# A fitted model's guesses (not calculations)

Calculations on tetragonal Be$_3$In$_{16}$Ag$_8$ (001) (space group P4/nmm) with ML-r2SCAN yield a work function Φ of 4.16 eV.
With ML-HSE06 + spin-orbit coupling, we obtain for the In$_{0.125}$Ga$_{0.875}$As$_{0.1875}$Sb$_{0.8125}$/Hg$_{0.6875}$Zn$_{0.3125}$S$_{0.875}$Te$_{0.125}$ heterojunction (substrate: InAs$_{0.6875}$P$_{0.3125}$(001)) (remark: this method failed a lab check) a VBM of In$_{0.125}$Ga$_{0.875}$As$_{0.1875}$Sb$_{0.8125}$ relative to Hg$_{0.6875}$Zn$_{0.3125}$S$_{0.875}$Te$_{0.125}$ of 0.91 eV.
Calculations on the Cd$_{0.9375}$Hg$_{0.0625}$S/Al$_{0.9375}$In$_{0.0625}$As heterojunction (substrate: InP(001)) with ML-HSE06 + spin-orbit coupling (remark: this method failed a lab check) yield a VBM of Hg$_{0.0625}$Cd$_{0.9375}$S relative to In$_{0.0625}$Al$_{0.9375}$As of -1.05 eV.
With ML-r²SCAN+rVV10 with HSE06 band edges, we obtain for NaF(100) with a MgH$_2$(100) overlayer a VBM of MgH$_2$ relative to NaF of 3.09 eV.
Calculations on monoclinic KMo$_2$O$_2$F$_7$ (001) (space group C2/c) (from the bulk band edges) with ML-r²SCAN+U+rVV10 yield an IP of 7.15 eV.
With ML-r²SCAN+rVV10 with HSE06 band edges, we obtain for a Ru(10$\bar{1}$0) contact to CaO(100) (remark: this method failed a lab check) an electron Schottky barrier of 2.35 eV.
With ML-r²SCAN with HSE06 band edges, we obtain for interstitial H in Mg2Ga2O7 (space group C2/m) (remark: further charges may be stable) an ε(0/+) − E$_v$ of 2.20 eV.
Calculations on monoclinic Rb$_2$Mg$_2$P$_4$S$_9$ (space group Cm) with ML-r2SCAN yield a clamped-ion permittivity ε$_∞$ computed with the r2SCAN functional of 4.26.